Neural-network predictions for materials that may not exist

We ran ML-r²SCAN on tantalum zirconium silicon oxynitride glass (Ta₀.₅₇Zr₀.₂₅Si₀.₁₈O₁.₄₉₆N₀.₅₂₆) (remark: a learned potential made the glass) and found that its static relative permittivity is 19.
When amorphous Hf29Al28Sc22Si21 oxide is calculated with ML-r²SCAN (remark: a learned potential made the glass), the static relative permittivity is 12.
We ran ML-r²SCAN on Pd₅Rh₁₀Pb₆ in P4/mmm, No. 123 and found that its estimated bandgap is 0.0 eV.
We ran ML-r2SCAN+rVV10 on Ge(110)/Ge(110), fit 2 (remark: this method failed a lab check) and found that its work of interfacial separation is 2.7 J m⁻².
We ran ML-r2SCAN+rVV10 on ML HfS₂ contacted by ZrSiS and found that its work per unit area to rigidly separate the interface is 0.3 J m⁻².
When ZnBeTe₂ in P4̄m2, No. 115 (temp. 300 K) is calculated with ML-r2SCAN+rVV10, the isotopically pure lattice thermal conductivity is 24 W/m-K.
We ran ML-r2SCAN on a learned potential's paths on interstitial Ba diffusion in Ba₃In₂O₅S in P4/mmm, No. 123 (ion charge: 2, path: the easiest) and found that its activation energy for migration is 0.4 eV.
When amorphous SiO2/HfO2 with an oxide layer of 50% Na and 50% W is calculated with ML-r²SCAN (remark: a learned potential made the glass; this method failed a lab check; the HfO2 is largely crystalline), the ΔVth is -1.01 V.
When Se₀.₅₆Ge₀.₂₇S₀.₁₇ glass is calculated with ML-r2SCAN+D3 (remark: a learned potential made the glass), the estimated band gap excluding tail states is 1.9 eV.
When LiCuPO₄ in C2/c, No. 15 is calculated with ML-r²SCAN (remark: without LO-TO splitting), the top zone-centre optical mode is 1096 1/cm.
We ran ML-r²SCAN on the (331) face of Zn₃BeSe₄ in P4̄3m, No. 215 and found that its γ_surf is 0.6 J m⁻².
We ran an ML model of a dielectric-dependent hybrid+SOC on the junction between β-Al₀.₇₅In₀.₅Ga₀.₇₅O₃ and β-Ga₁.₇₅In₀.₂₅O₃ on β-Al₀.₇₅Ga₁.₂₅O₃(001) (remark: this method failed a lab check) and found that its ΔEc (β-In₀.₂₅Ga₁.₇₅O₃ relative to β-Al₀.₇₅In₀.₅Ga₀.₇₅O₃) is -0.2 eV.
We ran ML-r²SCAN on Fe₀.₄₁Co₀.₃₂B₀.₂₇ glass (remark: a learned potential made the glass) and found that its mass density (ρ) is 7.6 g cm⁻³.
When Cu at an interstitial site (Cuᵢ) in B₄N₄Se₃ in P2, No. 3 is calculated with ML-r2SCAN with HSE06 band edges (remark: further charges may be stable), the E(+/0) - E_VBM is 2.1 eV.
When InGa7As8 in F-43m is calculated with ML-r²SCAN (remark: without LO-TO splitting), the top zone-centre optical mode is 265 1/cm.
When La₃Pt₄Al₄ in Immm, No. 71 is calculated with ML-r²SCAN, the estimated bandgap is 0.0 eV.
When a neutral Te vacancy (VTe) in Sr₄Ag₄Bi₂Te₉ in Pbam, No. 55 (under tellurium-rich conditions) is calculated with ML-r2SCAN+rVV10, the E_form is 1.9 eV.
We ran ML-r2SCAN+rVV10 on aluminum hafnium scandium yttrium oxynitride glass (Al₀.₃₇Hf₀.₂₉Sc₀.₂₂Y₀.₁₂O₀.₈₇₅N₀.₅₁₄) (remark: a learned potential made the glass) and found that its Young's modulus E is 149 GPa.
We ran ML-r2SCAN and HSE06 on ZnNi₅O₆ in C2/m, No. 12 and found that its static dielectric constant κ is 13.
We ran ML-r²SCAN on Ge₄YAu₅ in P4/mmm, No. 123 and found that its estimated bandgap is 0.0 eV.
We ran ML-r2SCAN+rVV10 with HSE06 band edges on ML ZrNCl contacted by Tl(0001) (remark: this method failed a lab check) and found that its n-type barrier height is 0.1 eV.
We ran ML-r²SCAN on Li₂PbV₂O₇ in P1̄, No. 2 and found that its enthalpy of formation is -2.4 eV per atom.
We ran ML-HSE06 on the (101̄2) face of GdAgO₂ in P6₃/mmc, No. 194 (from the bulk band edges) and found that its ionization potential is 5.5 eV.
We ran ML-r²SCAN on CsLaMgS3 in Cmcm and found that its compression modulus is 23 GPa.